Estimates from a network trained on simulations:

Calculations on Pt2NiTh3 (Cmcm, #63) with ML-DFT-r2SCAN yield a formation energy of -0.95 eV per atom. Calculations on the junction between CaxPb1−xZrO3 (x = 0.5) and BaHfxSn1−xO3 (x = 0.75) on a (001) KTaO3 substrate with an ML model of a dielectric-dependent hybrid with spin–orbit coupling (remark: this method failed a lab check) yield a hole barrier from the first layer into the second of 1.58 eV. With ML-DFT-r2SCAN, we obtain for the (113) Ti8Sc3C7 surface (C2/m, #12) a work function of 3.67 eV. Calculations on an oxygen-site vacancy in Sr2AsO3N (Pnma, #62) with ML-DD-RSH-CAM (remark: further charges may be stable) yield a transition level above valence band (+1/0) of 2.31 eV.